{"formula": "CaP₂O₆", "sg": "P-31m", "xc": "ML-r2SCAN + SOC", "magnitude of the valence-band spin splitting [meV]": 0.0}